Estimates, from a fitted model

# ML-estimated lattice constant a [Å]; ML-estimated energy of formation [eV per atom]; ML-estimated modulus of rigidity [GPa]
MgMnMo3O8 (space group P6_3mc) is 5.620 -2.2 66
K0.23Na0.77NbO3 (space group R3c) is 5.884 -2.7 49
AlAg3Cl6 (space group P-31c) is 8.56 -1.1 6.7
Mn3Cu0.7Sn0.3N0.86 (space group Pm-3m) is 4.109 -0.24 77
CuNiIrSe4 (space group Fd-3m) is 10.64 -0.34 29
NaLuTe2 (space group R-3m) is 4.333 -1.4 20
Sc6Os23C (space group Fm-3m) is 7.38 -0.19 130
SrLu2 (space group R-3m) is 5.381 -0.02 15
GaNbPt2 (space group Fm-3m) is 6.307 -0.63 40
Na4BeP2 (space group R-3m) is 4.923 -0.50 14
GaTe4As4Se4 (space group F-43m) is 7.27 -0.18 16
PtEuS (space group P213) is 5.831 -1.5 38
TbGe3Ru (space group Pm-3m) is 4.411 -0.61 47
IPSr2 (space group R-3m) is 4.495 -1.6 20
ZnC2O3.8P0.2 (space group Fd-3m) is 11.42 -1.4 21
SnHg6P4Br6 (space group P2_13) is 11.01 -0.43 11
F12Hf3OTl2 (space group R-3m) is 6.46 -3.5 28
LaRuGe (space group P4/nmm) is 4.259 -0.70 40
PH12C4Cl (space group P6_3mc) is 8.55 -0.19 3.6
MnCo2Al2.4Si0.6 (space group P4/mmm) is 3.397 -0.47 100
Mn2Pb2Br2O5 (space group P-4) is 6.48 -1.5 21
ordered Al0.25In0.75As (space group P-43m) is 5.947 -0.36 32
BaCd2N2 (space group I4/mmm) is 3.948 -0.22 46
CoMoP8 (space group P-31c) is 6.184 -0.38 120